A fitted model's guesses

Calculations on the (201) surface of AcZr23As3N28O13 [C2/m] with ML-r²SCAN yield a surface energy of 1.20 J/m2.

Calculations on the (001) orthorhombic ScIrAl surface [Pnma] with ML-r²SCAN yield an E$_{vac}$ − E$_F$ of 3.43 eV.

With an ML model of a dielectric-dependent hybrid+SOC, we obtain for the β-AlScO$_3$/β-Al$_{1.5}$In$_{0.25}$Ga$_{0.25}$O$_3$ interface, strained to β-Ga$_2$O$_3$ (001) (remark: this method failed a lab check) a conduction band discontinuity ΔE$_c$ (positive if higher in β-Al$_{1.5}$In$_{0.25}$Ga$_{0.25}$O$_3$) of -0.79 eV.

With ML-r²SCAN+rVV10, we obtain for a-AlSiBON (29.2 at.% Al, 8.3 at.% Si, 6.1 at.% B, 29.9 at.% O and 26.5 at.% N) (remark: a learned potential made the glass) a Young's modulus of elasticity of 178 GPa.

Calculations on non-crystalline Ge$_5$Si$_{12}$As$_{22}$Te$_{32}$Se$_{29}$ with ML-r²SCAN+D3 (remark: a learned potential made the glass) yield an estimated band gap E$_g$ excluding band-tail states of 1.37 eV.

Calculations on tetragonal Y$_5$AsSi$_2$ [I4/mcm] with ML-r²SCAN yield a modulus of rigidity (G) of 40.5 GPa.

With ML-r²SCAN, averaged at 300 K, over all directions, we obtain for rhombohedral TlTbSe$_2$ [R-3m] an avg. m$_h$* of 0.274 m0.

With ML-r²SCAN, we obtain for a dilute Ru solute in Ir [Fm-3m] a solution energy E$_{sol}$ (elemental solute reference) of -0.16 eV.

With ML-r²SCAN with HSE06 band edges, we obtain for Pd vacancy in Hf2RuPdAs2 [I-42d] (in the growth that favours it most) (remark: further charges may be stable) a defect formation energy at mid-gap of 1.03 eV.

Calculations on orthorhombic PrDyAl$_2$O$_6$ [Pmn2$_1$] with ML-r²SCAN yield a compression modulus of 210 GPa.

With ML-HSE, we obtain for C on P's site in Ga8As7P [F-43m] (remark: further charges may be stable) a trap level E$_t$ − E$_v$ (0/-) of 0.03 eV.

With ML-r²SCAN+rVV10 with HSE06 band edges, we obtain for ZnSiN$_2$(010) covered by Ta$_2$N(10-10) (remark: this method failed a lab check) an E$_c$ − E$_F$ at the interface of 2.15 eV.

Calculations on the (121) orthorhombic V$_6$W$_5$Ru surface [Immm] with ML-GGA-PBEsol yield a surface energy of 3.49 J/m2.

Calculations on PdSn$_3$/AlGaSb$_2$(110) with ML-r²SCAN yield an interface energy of 0.45 J/m2.

Calculations on monoclinic Pu$_2$Tl$_{12}$H$_4$SeS$_9$ [P2$_1$/c] with ML-r²SCAN yield an optical dielectric constant calculated with r2SCAN of 8.3.

With ML-HSE06+SOC, we obtain for the InAs$_{1-x}$Sb$_x$ (x = 0.0625)/GaAs$_{1-x}$Sb$_x$ (x = 0.125) interface, strained to InP (001) (remark: this method failed a lab check) a conduction band discontinuity ΔE$_c$ (positive if higher in GaAs$_{0.875}$Sb$_{0.125}$) of 0.35 eV.